# Neural-network predictions (not simulated directly)

Calculations on the crystalline MoAlC₂/ZrO₂ interface, with 7 interfacial O atoms per nm² with ML-DFT-r2SCAN (remark: a learned potential made the glass; this method failed a lab check) yield a metal gate effective work function of 4.1 eV.
Calculations on amorphous Sb74Al26 oxynitride with 7% N with ML-DFT-r2SCAN (remark: a learned potential made the glass) yield a formation energy per atom (ΔE_f) of -1.9 eV atom⁻¹.
Calculations on Rb2CdP2S6 (P21/c) with ML-r2SCAN+rVV10 yield a formation enthalpy of -0.9 eV atom⁻¹.
Calculations on dilute-limit Au incorporation in face-centered cubic Pt with ML-DFT-r2SCAN yield an enthalpy of solution from the pure element of 0.2 eV.
Calculations on Cd₂GeSe₈O₂₈ (P2₁/c, #14) with ML-DFT-r2SCAN yield a rigidity modulus of 17 GPa.
Calculations on β-Ga₂O₃/β-(AlₓGa₁₋ₓ)₂O₃ (x = 0.75), coherently strained to (001)-oriented β-AlGaO₃ with an ML model of a dielectric-dependent hybrid + SOC (remark: this method failed a lab check) yield a valence-band offset (β-Ga₂O₃ minus β-Al₁.₅Ga₀.₅O₃) of 0.3 eV.
With ML-DFT-r2SCAN, we obtain for the In₃Ca/HfO₂ interface (remark: a learned potential made the glass; this method failed a lab check) a metal gate effective work function of 3.4 eV.
With ML-DFT-r2SCAN, we obtain for LaCu3C (I4mm) a formation enthalpy of 0.0 eV atom⁻¹.
Calculations on Rb6OBr4 (R-3c) with ML-DFT-HSE06 yield a high-frequency dielectric constant of 2.5.
Calculations on Pd₂RhGa₂ (R3̄m, #166) with ML-r2SCAN+rVV10 yield a plasma frequency of 5.3 eV.
Calculations on the (20-3) surface of Rb3K4AgF8 (C2/m) with ML-DFT-r2SCAN yield a surface energy of 0.3 J/m^2.
Calculations on a cubic MgAg(100) contact on fluorite ThO₂(111) with ML-r2SCAN+rVV10 with HSE06 band edges (remark: this method failed a lab check) yield an n-type Schottky barrier of 1.4 eV.
With ML-r2SCAN with HSE06's shift, we obtain for amorphous Si59Ti41 oxynitride with 48% N (remark: a learned potential made the glass; this method failed a lab check) an estimated optical band gap E_g from the Tauc plot of 3.4 eV.
With an ML model of the study of adsorption in HSE06+D4 (starting from r2SCAN's structures), we obtain for the (201) surface plane of Sr₂Cu₂Au (P4/mbm, #127) an adsorption energy E_ads of NH₃ calculated using HSE06 with the D4 dispersion correction of -0.7 eV.
Calculations on the Sn(100)/TiAl-terminated Ti₃AlN(111) (antiperovskite structure) interface with ML-r2SCAN+rVV10 (remark: this method failed a lab check) yield an interface separation energy of 2.8 J/m^2.
Calculations on β-AlGaO₃/β-(AlₓGa₁₋ₓ)₂O₃ (x = 0.375), coherently strained to (2̄01)-oriented β-Al₀.₇₅Ga₁.₂₅O₃ with an ML model of a dielectric-dependent hybrid + SOC (remark: this method failed a lab check) yield a valence-band offset (β-AlGaO₃ minus β-Al₀.₇₅Ga₁.₂₅O₃) of -0.1 eV.